# Properties predicted by machine learning

When amorphous Ni58Mo21N21 is calculated with ML-r2SCAN (remark: a learned potential made the glass), the formation energy is 0.0 eV/atom.
We ran ML-r2SCAN+rVV10 on K2CdSeTe (P21/m) and found that its formation energy is -1.1 eV/atom.
We ran ML-r2SCAN+rVV10 on MoP (0001) [P-6m2] grown on Ca4As2O (101) [I4/mmm] (remark: this method failed a lab check) and found that its work of separation is 1.9 J/m².
When amorphous Si0.93Al0.07O1.066N0.599 is calculated with ML-HSE06 (remark: a learned potential made the glass), the estimated gap with tail states is 4.7 eV.
We ran ML-r2SCAN on the (001) face of lithium niobium oxide (LiNb4O6) (Pmmm) and found that its work function is 3.4 eV.
When Ir_i in Bi3Sb2IrS7 (C2/m) is calculated with ML-r2SCAN+rVV10 with HSE06 band edges (remark: further charges may be stable), the transition level above valence band (+1/0) is 0.7 eV.
When the (010) CdGe4O5 surface (Immm) (from the bulk band edges) is calculated with ML-HSE06, the ionization energy is 5.2 eV.
We ran ML-r2SCAN and r2SCAN+rVV10 on C6H6CaCl2N2O (Pc) and found that its electronic permittivity is 2.7.
When Cl_O in GaZn2O2N (Cmc21) is calculated with ML-r2SCAN with HSE06 band edges (remark: further charges may be stable), the transition level above valence band (+1/0) is 2.6 eV.
When amorphous Fe88Ga12 oxide is calculated with ML-r2SCAN with HSE06's shift (remark: a learned potential made the glass; this method failed a lab check), the estimated Tauc gap is 3.8 eV.
We ran ML-HSE06 on Fr2LiAl3F12 (P312) and found that its estimated band gap is 9.1 eV.
When yttrium tungsten zinc carbide (Y2W4Zn3C3) (C2/c) is calculated with ML-r2SCAN, the plasma frequency is 2.2 eV.
When V4Mn2P2HO12 (P-1) is calculated with ML-HSE06, the estimated band gap is 3.1 eV.
When GeV2MoO10 (P4/n) is calculated with ML-HSE06, on the structure from r2SCAN+U+rVV10, the electronic permittivity in HSE06 is 4.6.
When scandium titanium copper sulfide (Sc7TiCu3S5) (Pmmm) is calculated with ML-r2SCAN (remark: without LO-TO splitting), the highest zone-center phonon frequency is 348 cm-1.
We ran ML-r2SCAN+rVV10 on amorphous 40.8ZnO-31.4SiO2-23SnO2-4.7Ga2O3 (mol%) (remark: a learned potential made the glass) and found that its Young's modulus is 92 GPa.
When a BiGaO3/KNbO3 heterostructure, coherently strained to (001)-oriented CaHf0.75Ge0.25O3 is calculated with an ML model of a dielectric-dependent hybrid + spin-orbit coupling (remark: this method failed a lab check), the electron barrier from the first layer into the second is -1.0 eV.
When the (1-10) face of Co-Al compound Co3Al5 (P-1) is calculated with ML-r2SCAN, the surface energy is 1.9 J/m2.
When Hf9MgCo3B13N6 (R-3m) is calculated with ML-PBEsol, the phonon-limited resistivity at 300 K is 38 μΩ cm.
When SrZn2SiSnP8 (P-1) (temp. 300 K) is calculated with ML-r2SCAN, the isotopically pure lattice thermal conductivity is 3.1 W/(m K).
When the (10-10) Zr3ON2 surface (P-3m1) is calculated with ML-r2SCAN, the work function is 3.2 eV.
We ran ML-r2SCAN on amorphous Fe70Cu20Ti10 (remark: a learned potential made the glass) and found that its density is 7.5 g/cm³.
When the a-HfO2–crystalline Mo3TiC4 interface is calculated with ML-r2SCAN (remark: a learned potential made the glass; this method failed a lab check), the effective work function is 4.4 eV.
We ran ML-r2SCAN on the a-SiO2/a-HfO2 interface with Bi–Te oxide interlayer (cation ratio 50:50) (remark: a learned potential made the glass; this method failed a lab check; the HfO2 is largely crystalline) and found that its threshold shift is -0.72 V.